Wherever a method is named below, the value is a machine-learned estimate of what it would give, not a calculation or measurement. Some random noise has been added.

At the ML-predicted r2SCAN level, the interface segregation energy (lowest-energy interface site minus semiconductor bulk site) for vanadium at an interstitial site at the ErZn12/SiGe(110) interface (remark: an idealized interface) is -2.0 eV.
Question: For the complex formed when silver at an interstitial site joins the vacancy-dopant cluster BeV in Si-I, what is the interstitial binding energy (relative to the existing neutral cluster and a distant neutral interstitial, positive if bound) in ML-predicted HSE06? Answer: 4.4 eV.
With exchange and correlation described by ML-predicted HSE06, the neutral-state binding energy for a defect pair in 1L-MoTe2 with the V_Mo defect next to one copper atom in place of a host Te atom is 1.5 eV.
Checked the ML-predicted r2SCAN relaxed separation work (lower of the values for leaving the impurity on the film or on the substrate) for an interface holding oxygen at a coverage of 1 ML between Bi(0001) and Al2O3(0001) (corundum structure) (remark: not checked against measurements) and got 1.0 J/m².
The ML-predicted HSE06 value of the E_bind for neutral pair from neutral constituents (positive if bound) for a defect pair of the Sn vacancy and a W dopant on a Sn site in tetragonal stannous oxide is 1.4 eV.
Based on ML-predicted r2SCAN+rVV10, the work of separation for Pt(001) in contact with O-terminated PdCoO2(0001) (delafossite structure) across an interface containing boron impurities at 1.3e15 cm⁻² (remark: this method has passed no lab check, and failed one on pairs that react) is estimated at about 4.49 J/m².
ML-predicted HSE06 puts the E_bind (neutral defects, > 0 is attractive) for the (Sr_Si + N_i) complex in diamond cubic Si (#227) at about 2.3 eV.
The table lists the ML-predicted HSE06 stepwise interstitial binding energy for a single chlorine interstitial attached to the vacancy-dopant cluster Bi2V in diamond-cubic Ge (Fd-3m) (remark: all defects neutral) as 2.6 eV.
The entry for the Ga_Si substitutional defect at the boundary between Si(111) and a film of PdCu3 (remark: an idealized interface) records the ML-predicted r2SCAN interfacial segregation energy as -0.9 eV.
Based on ML-predicted HSE06, the pairing energy for neutral pair from neutral constituents (positive if bound) for Br on O's site next to C on Zr's site in HfZrO4 (Pc, an ordered alloy) is estimated at about 1.7 eV.
For the interfacial segregation energy for an interstitial sodium atom at the plane of contact between Er5Si3 and Si(111) (remark: an idealized interface), the ML-predicted r2SCAN value is about -1.9 eV.
ML-predicted r2SCAN predicts the relaxed separation work for an overlayer of Ti(0001) on Bi2O3(-101) (bismite structure) with 6.6 atoms/nm² of fluorine at the buried interface (remark: not checked against measurements) to be about 3.0 J/m².
According to ML-predicted HSE06, the binding energy (positive if they attract) (between neutral defects) for a P-for-N substitution neighboring an Y-for-Si substitution in beta-Si₃N₄ equals about 1.8 eV.
In the case of Hf_Al-Znᵢ in alpha-Al₂O₃, the E_b (positive means attraction) for neutral defects from ML-predicted HSE06 is -0.46 eV.
System: Ag(001) bonded to HfO2(210) (polar orthorhombic hafnia structure) with oxygen impurities at 3.5e14 cm⁻² in between (remark: not checked against measurements); functional: ML-predicted r2SCAN; relaxed work of separation (cost per unit area of detaching the film, with the impurity on the more favourable face): 1.5 J/m².
